Rough figures, taken from calculations and perturbed at random

ZrO2 (P21/c), mobile interstitial Ge, q = +4, monoclinic by approximate r2SCAN → migration barrier (within the (1 0 0) plane) 2.51 eV
In2O3 (Ia-3), interstitial Ta [+5], bixbyite by approximate r2SCAN (remark: In r2SCAN a form with the displaced host atom further from the guest, or the host further rearranged, lies up to 1.2 eV below the lowest compact form) → kinetic barrier to long-range diffusion (in all three dimensions) 1.35 eV
Sc2O3 (Ia-3), interstitial Ge [0], bixbyite by approximate HSE06 → migration enthalpy (in all three dimensions) 1.33 eV
zinc-blende AlAs, interstitial Ag atoms carrying total charge +1 by approximate r2SCAN → migration barrier (in all three dimensions) 0.27 eV
YOF (R-3m), vanadium migration by the interstitial mechanism, rhombohedral, charge +2, unpaired electrons: 3 by approximate DFT-r2SCAN (remark: r2SCAN's barrier changed by +0.32 eV from the smaller supercell to the larger, so it may not be converged in the cell's size; In r2SCAN the search met a form with two or more host atoms on other elements' sites, 3.3 eV under the path's top) → E_m (3D) 3.78 eV
BN (F-43m), migration of interstitial hafnium, zinc-blende, charge +2 by approximate HSE06 → activation energy for migration (in all three dimensions) 3.75 eV
SiC, P(Si) diffusing via V(Si) in charge state +1, 3C by approximate r2SCAN (remark: In r2SCAN the search met a form with two or more host atoms on other elements' sites, 3.4 eV under the path's top; The program warned of excitonic_instability at the lowest form or on the highest hop, so an electronic state may not be the lowest; At the highest saddle the closed shell isn't the lowest electronic state; If the spin changes on the way, to 2 unpaired electrons, the barrier in r2SCAN could be as low as 5.68 eV; If the spin changes on the way, to 2 unpaired electrons, the barrier in HSE06 could be as low as 6.40 eV) → kinetic barrier to long-range diffusion (in all three dimensions) 6.21 eV
HfO2, -1 state of the P interstitial, polar orthorhombic by approximate r2SCAN → migration energy (along [1 0 0]) 0.73 eV